compound & method & interface energy [J/m²] \\
\hline
Au5Sn on InP(110) & ML-r²SCAN & 0.28 \\
Zr2Ni/Cd2SeTe(110) & ML-r²SCAN & -0.13 \\